ML-r2SCAN+U predicts that iron vanadium fluoride (FeV₄F₁₂) [Fmmm] has a Drude plasma frequency of 0.68 eV. ML-DFT (r2SCAN) predicts that LaAu6Gd [P4/mmm] has a Drude plasma frequency of 4.54 eV. ML-DFT (r2SCAN) predicts that TiTaNiPd intermetallic [P4mm] has a Drude plasma frequency of 4.19 eV. ML-DFT (r2SCAN) predicts that V₄Al₂BN [P6̄m2] has a Drude plasma frequency of 3.03 eV. ML-DFT (r2SCAN) gives Zn₄YMg intermetallic [P4/mmm] a Drude plasma frequency of 5.89 eV. ML-DFT (r2SCAN) gives potassium rubidium silver fluoride (K₂Rb₃Ag₅F₁₆) [Amm2] a Drude plasma frequency of 2.02 eV. ML-DFT (r2SCAN) predicts that PdPm₄Al intermetallic [R3̄m] has a plasma energy ħω_p (r2SCAN) of 2.56 eV. ML-DFT (r2SCAN) predicts that CaNi3Zn2 [P6/mmm] has a Drude plasma frequency of 4.62 eV.